Properties predicted by machine learning for known or invented materials (not calculations):

ML-r²SCAN run on Hf2Ta2Mo in No. 12 finished: imaginary part of the interband dielectric function at 5 eV = 12.9
ML-r²SCAN run on Ca2Pt2Al3 in No. 12 finished: imaginary part of the interband dielectric function at 5 eV = 5.59
ML-r²SCAN run on Pt5Cu6Au in No. 65 finished: imaginary part of the interband dielectric function at 5 eV = 5.17
ML-r²SCAN run on Tb6Zn5Sn6Ir3Pt4 in No. 217 finished: imaginary part of the interband dielectric function at 5 eV = 9.0
ML-r²SCAN run on In3Ga4Sn2 in No. 123 finished: imaginary part of the interband dielectric function at 5 eV = 1.33
ML-r²SCAN+rVV10 run on Ga2Se in No. 12 finished: imaginary part of the interband dielectric function at 5 eV = 8.26
ML-r²SCAN run on Ti4AlSnN2 in No. 187 finished: imaginary part of the interband dielectric function at 5 eV = 11.5
ML-r²SCAN run on V3Zn4 in No. 191 finished: imaginary part of the interband dielectric function at 5 eV = 8.7